Machine-learning estimates, not calculations

Crystal & Space group & Case & Method & Remark & (0/1-) level relative to the valence band maximum [eV] \\
\hline
polar orthorhombic hafnium oxide & Pca2$_{1}$ & Cu at the Hf position neighboring the Cu interstitial & ML-predicted DFT-HSE06 & shallow levels aren't counted & 2.47 \\